Learned estimates of DFT results (not first-principles results).

Calculations on trigonal PbPuZrO6 (space group P-31c, no. 163) with ML-r2SCAN shifted to the HSE06 gap yield a refractive index at 589 nm (across c) of 2.37.